Estimates for ideal, clean interfaces

orthorhombic WP2(010) grown on orthorhombic PtSi(100)
functional: estimated r2SCAN+rVV10
work of separation (WoS): 2.2 J/m2

I4/mmm TiAl3(101) on Fd-3m YRh2(111)
functional: estimated r2SCAN+rVV10
work of separation (WoS): 3.7 J/m2

orthorhombic Mo2C(111) grown on monoclinic InNbO4(11-1)
functional: estimated r2SCAN+rVV10
remark: this method failed a lab check: work of separation
work of separation (WoS): 2.4 J/m2

Fm-3m Au(100) on F-43m HfPdSn(100)
functional: estimated r2SCAN+rVV10
remark: this method failed a lab check: work of separation
work of separation (WoS): 2.9 J/m2

Im-3m V(100) on R-3 MgPdF6(11-20)
functional: estimated r2SCAN+rVV10
remark: this method failed a lab check: work of separation
work of separation (WoS): 5.3 J/m2

hexagonal AuSn(0001) grown on cubic TmTl(111)
functional: estimated r2SCAN+rVV10
work of separation (WoS): 2.8 J/m2

Y2Si2O7(110)/Rh(001) interface
functional: estimated r2SCAN+rVV10
remark: this method failed a lab check: a work of adhesion's change between two substrates
interfacial cleavage energy: 1.3 J/m2

Im-3m Nb(100) on Fm-3m ErSb(100)
functional: estimated r2SCAN+rVV10
work of separation (WoS): 2.4 J/m2